the interface between Rh(001) and Zr-ended Zr2SnC(0001) was studied in ML-r2SCAN+rVV10, where its spacing equals 2.20 Å.

the interface between CuAu(101) and B-ended ZrB2(0001) was studied in ML-r2SCAN+rVV10, where its spacing equals 1.97 Å.

the interface between Tl(0001) and TeO2(100) was studied in ML-r2SCAN+rVV10, where its spacing equals 2.57 Å.

Within ML-r2SCAN+rVV10, the interface between K(110) and HfSiO4(100) is found to have a spacing of 1.94 Å.

Within ML-r2SCAN+rVV10, the interface between K(110) and HfSi(111) is found to have a spacing of 2.10 Å.

Within ML-r2SCAN+rVV10, the interface between Ag(001) and Li3PO4(110) is found to have a spacing of 2.42 Å.

the interface between Pb(111) and Sr-ended SrSnO3(010) was studied in ML-r2SCAN+rVV10, where its spacing equals 2.96 Å.

Within ML-r2SCAN+rVV10, Rh(111) on LaOBr(001) (matlockite structure) is found to have a spacing of 2.54 Å.

Within ML-r2SCAN+rVV10, the interface between Ir(111) and MoSi2(001) is found to have a spacing of 1.87 Å.

Within ML-r2SCAN+rVV10, the interface between La(001) and Ta-ended ε-TaN-structured TaN(0001) is found to have a spacing of 2.40 Å.

the interface between Pb(001) and MoO2(100) was studied in ML-r2SCAN+rVV10, where its spacing equals 2.22 Å.

Li(110) on KTaO3(110) (cubic perovskite structure) was studied in ML-r2SCAN+rVV10, where its spacing equals 0.99 Å.

the interface between Sb(0001) and corundum-structured Al2O3(0001) was studied in ML-r2SCAN+rVV10, where its spacing equals 2.65 Å.

the interface between Sc(0001) and NaTaO3(001) was studied in ML-r2SCAN+rVV10, where its spacing equals 1.06 Å.

Within ML-r2SCAN+rVV10, the interface between La(001) and rutile-structured TiO2(110) is found to have a spacing of 1.28 Å.

Within ML-r2SCAN+rVV10, Ni(111) on Ta3N5(110) (pseudobrookite structure) is found to have a spacing of 1.49 Å.